Estimates only: a machine-learned model predicted what each named method would give, and no value below is a calculation or measurement. Some random noise has been added.

The estimated r2SCAN data give the impurity-modified work of separation for lithium niobate-type LiTaO3(10-10) covered first with 9.2 atoms of Al per square nanometre and then with V(110) (remark: not checked against measurements) as 1.18 J/m2.
The estimated HSE06 data give the binding energy (separated minus paired, all defects neutral) for the nearest-neighbour pair of P on the Ge sublattice and O on the Si sublattice in SiGe (F-43m) as 1.19 eV.
Using estimated HSE06, we find that the binding energy (drop in energy from two distant neutral defects to one neutral pair) for Au at a site normally held by Zn and an interstitial vanadium atom in adjacent positions in the ZnS (F-43m) lattice is 4.1 eV.
Estimated r2SCAN puts the bulk-to-interface segregation energy for P substituting for Si placed at the amorphous La2O3-on-Si(001) interface (remark: an idealized interface; a learned potential made the glass) at -0.5 eV.
Estimated r2SCAN | the Re/Si(110) interface with a single Be atom replacing Si (remark: an idealized interface) | interface segregation energy | -2.5 eV
What does estimated r2SCAN give for the segregation energy per dopant atom of substitutional As on the Si site at the interface of amorphous SiO2 on SiGe3(001) (remark: an idealized interface; a learned potential made the glass)? -0.6 eV.
The value we adopt for the estimated HSE06 total binding energy (fully separated minus clustered, neutral charge states throughout) of the vacancy-centred AlAs3V cluster in germanium is 4.65 eV.
The value we adopt for the estimated HSE06 neutral-interstitial binding energy of the complex formed when interstitial Al joins a single BiV defect in germanium is about 4.2 eV.
Checked the estimated HSE06 total binding energy (fully separated minus clustered, neutral charge states throughout) for the vacancy-dopant cluster AsSe3V in silicon and got 9.9 eV.
Note that the estimated HSE06 defect-pair binding energy (all species neutral, positive for attraction) for a defect pair in Si with an extra Ta atom between lattice sites next to an extra Co atom between lattice sites is about 1.27 eV.
This section concerns ilmenite-type ZnTiO3(0001) coated with Ir(111), with 7.9 atoms/nm² of H at the boundary (remark: not checked against measurements), whose relaxed work of separation (cost per unit area of detaching the film, with the impurity on the more favourable face) in estimated r2SCAN is 0.5 J/m2.
